Estimated by a model fitted to DFT

Calculations on rhombohedral Ni$_{3}$Se$_{2}$ (01-12) on top of orthorhombic MgTi$_{2}$O$_{5}$ (001) with ML-r2SCAN+rVV10 (remark: this method failed a lab check: work of separation) yield a work of separation W$_{sep}$ of 0.33 J m-2.

Calculations on P-4m2 InGaAs2(100) [zincblende (110)] on F-43m InP(100) with ML-r2SCAN+rVV10 yield a work of separation W$_{sep}$ of 1.43 J m-2.

Calculations on cubic InAs (111)A on top of rhombohedral AlF$_{3}$ (0001) with ML-r2SCAN+rVV10 yield a work of separation W$_{sep}$ of 0.58 J m-2.

With ML-r2SCAN+rVV10, we obtain for orthorhombic Cu$_{3}$Al (100) on top of hexagonal Zr$_{5}$Ge$_{3}$ (10-10) a work of separation W$_{sep}$ of 3.3 J m-2.

With ML-r2SCAN+rVV10, we obtain for monoclinic Pt$_{3}$Si (110) on top of rhombohedral Y$_{2}$C (0001) a work of separation W$_{sep}$ of 3.93 J m-2.

With ML-r2SCAN+rVV10, we obtain for cubic LaRh$_{2}$ (110) on top of trigonal Ti$_{2}$O (0001) a work of separation W$_{sep}$ of 4.55 J m-2.

With ML-r2SCAN+rVV10, we obtain for cubic Bi$_{12}$SiO$_{20}$ (110) on top of rhombohedral BaTiO$_{3}$ (11-20) a work of separation W$_{sep}$ of 0.86 J m-2.

Calculations on P63/m Ti3Se4(11-20) on P6/mmm ZrB2(11-20) with ML-r2SCAN+rVV10 yield a work of separation W$_{sep}$ of 1.43 J m-2.

Calculations on tetragonal CrO$_{2}$ (100) on top of tetragonal ScPO$_{4}$ (100) with ML-r2SCAN+rVV10 (remark: this method failed a lab check: work of separation) yield a work of separation W$_{sep}$ of 0.68 J m-2.

With ML-r2SCAN+rVV10, we obtain for orthorhombic SrCaGe (100) on top of trigonal Mg$_{4}$Nb$_{2}$O$_{9}$ (0001) a work of separation W$_{sep}$ of 1.52 J m-2.

Calculations on cubic Ca (110) on top of cubic SrCl$_{2}$ (110) with ML-r2SCAN+rVV10 (remark: this method failed a lab check: work of separation) yield a work of separation W$_{sep}$ of 0.5 J m-2.

With ML-r2SCAN+rVV10, we obtain for hexagonal Ru (10-11) on top of tetragonal Ca$_{4}$Bi$_{2}$O (001) (remark: this method failed a lab check: work of separation) a work of separation W$_{sep}$ of 1.89 J m-2.

Calculations on tetragonal ZrO$_{2}$ (101) on top of rhombohedral Bi$_{2}$Se$_{3}$ (0001) with ML-r2SCAN+rVV10 yield a work of separation W$_{sep}$ of 0.27 J m-2.

Calculations on cubic CuS$_{2}$ (100) on top of cubic YSe (100) with ML-r2SCAN+rVV10 yield a work of separation W$_{sep}$ of 2.02 J m-2.

Calculations on tetragonal MoO$_{2}$ (001) on top of cubic PrHg (100) with ML-r2SCAN+rVV10 yield a work of separation W$_{sep}$ of 3.06 J m-2.

Calculations on rhombohedral CdCl$_{2}$ (0001) on top of cubic K$_{2}$PdCl$_{6}$ (110) with ML-r2SCAN+rVV10 yield a work of separation W$_{sep}$ of 0.13 J m-2.

With ML-r2SCAN+rVV10, we obtain for cubic Pr$_{2}$O$_{3}$ (110) on top of orthorhombic LaGaO$_{3}$ (001) a work of separation W$_{sep}$ of 1.63 J m-2.

With ML-r2SCAN+rVV10, we obtain for cubic NdPt$_{2}$ (111) on top of tetragonal Sn (110) a work of separation W$_{sep}$ of 2.61 J m-2.

Calculations on orthorhombic HfSi$_{2}$ (021) on top of hexagonal Lu (10-10) with ML-r2SCAN+rVV10 yield a work of separation W$_{sep}$ of 3.57 J m-2.

Calculations on orthorhombic Ti$_{6}$Ge$_{5}$ (010) on top of cubic YIr$_{2}$ (100) with ML-r2SCAN+rVV10 yield a work of separation W$_{sep}$ of 3.58 J m-2.

Calculations on tetragonal CuInS$_{2}$ (101) on top of rhombohedral Th$_{3}$N$_{4}$ (0001) with ML-r2SCAN+rVV10 yield a work of separation W$_{sep}$ of 1.01 J m-2.

Calculations on hexagonal Ti$_{3}$SiC$_{2}$ (0001) on top of orthorhombic InS (101) with ML-r2SCAN+rVV10 (remark: this method failed a lab check: work of separation) yield a work of separation W$_{sep}$ of 3.47 J m-2.

With ML-r2SCAN+rVV10, we obtain for tetragonal TiAl (101) on top of rhombohedral Al$_{2}$O$_{3}$ (0001) (remark: this method failed a lab check: work of separation) a work of separation W$_{sep}$ of 1.54 J m-2.

Calculations on tetragonal Bi$_{2}$OS$_{2}$ (001) on top of TiO$_{2}$ (100) [P4$_{2}$/mnm] with ML-r2SCAN+rVV10 yield a work of separation W$_{sep}$ of 0.37 J m-2.

With ML-r2SCAN+rVV10, we obtain for cubic LaSb (100) on top of cubic PtSn$_{2}$ (110) a work of separation W$_{sep}$ of 1.16 J m-2.

With ML-r2SCAN+rVV10, we obtain for cubic BP (111)B on top of hexagonal SrIn$_{2}$P$_{2}$ (0001) a work of separation W$_{sep}$ of 1.78 J m-2.

With ML-r2SCAN+rVV10, we obtain for cubic Mo$_{3}$Ga (111) on top of hexagonal Nb$_{3}$Se$_{4}$ (11-20) a work of separation W$_{sep}$ of 2.19 J m-2.

With ML-r2SCAN+rVV10, we obtain for P63/mmc Er(0001) on P42/nmc HfO2(101) (remark: this method failed a lab check: work of separation) a work of separation W$_{sep}$ of 2.3 J m-2.

Calculations on cubic TaN (100) on top of orthorhombic Y$_{4}$C$_{5}$ (010) with ML-r2SCAN+rVV10 yield a work of separation W$_{sep}$ of 2.64 J m-2.

With ML-r2SCAN+rVV10, we obtain for tetragonal ZrS (001) on top of monoclinic InNbO$_{4}$ (010) (remark: this method failed a lab check: work of separation) a work of separation W$_{sep}$ of 1.39 J m-2.

Calculations on cubic YMg (111) on top of cubic ScB$_{12}$ (111) with ML-r2SCAN+rVV10 yield a work of separation W$_{sep}$ of 4.64 J m-2.

Calculations on rhombohedral Bi$_{2}$Te$_{3}$ (0001) on top of cubic PbS (111) with ML-r2SCAN+rVV10 yield a work of separation W$_{sep}$ of 0.28 J m-2.